Surrogate-model predictions

| Compound | Method | Remark | Interface separation energy [J m-2] |
|---|---|---|---|
| tetragonal CaZnF<sub>4</sub>(001) grown on monoclinic YTaO<sub>4</sub>(001) | ML-estimated r2SCAN+rVV10 | - | 2.1 |
| P63/mcm Zr5Si3(10-10) on Cmc21 BaMgF4(010) | ML-estimated r2SCAN+rVV10 | this method failed a lab check: work of separation | 0.98 |
| cubic LiTl(110) grown on orthorhombic CaB<sub>2</sub>O<sub>4</sub>(001) | ML-estimated r2SCAN+rVV10 | this method failed a lab check: work of separation | 0.54 |
| orthorhombic BaTiO<sub>3</sub>(100) grown on tetragonal BiOCl(001) | ML-estimated r2SCAN+rVV10 | - | 0.58 |
| Pm-3m VTc(111) on R-3 Mo3Te4(10-11) | ML-estimated r2SCAN+rVV10 | - | 2.39 |
| orthorhombic ZnSiN<sub>2</sub>(010) grown on cubic KMgF<sub>3</sub>(110) | ML-estimated r2SCAN+rVV10 | - | 0.82 |
| tetragonal FePt(101) grown on orthorhombic Fe<sub>3</sub>Al<sub>2</sub>Si<sub>4</sub>(021) | ML-estimated r2SCAN+rVV10 | - | 3.79 |
| hexagonal CoSn(0001) grown on monoclinic LiTa<sub>3</sub>O<sub>8</sub>(010) | ML-estimated r2SCAN+rVV10 | this method failed a lab check: work of separation | 1.37 |
| cubic Pt(100) grown on rhombohedral Pd<sub>20</sub>Te<sub>7</sub>(11-20) | ML-estimated r2SCAN+rVV10 | - | 3.08 |
| rhombohedral Ba<sub>2</sub>NF(0001) grown on tetragonal Rb<sub>2</sub>HgO<sub>2</sub>(001) | ML-estimated r2SCAN+rVV10 | - | 0.2 |
| TiSi<sub>2</sub>(010) [Cmcm] grown on monoclinic ZnV<sub>2</sub>O<sub>6</sub>(001) | ML-estimated r2SCAN+rVV10 | this method failed a lab check: work of separation | 1.99 |
| Pm-3m NbRh3(110) on I-42d CuGaS2(101) | ML-estimated r2SCAN+rVV10 | this method failed a lab check: work of separation | 2.43 |